Estimated by a model fitted to DFT

| Formula | Functional | Remark | Work of separation [J/m²] |
|---|---|---|---|
| Cu(111) on WB(110) (α-MoB structure) | ML-estimated r²SCAN+rVV10 | this method has passed no lab check, and failed one on pairs that react | 3.4 |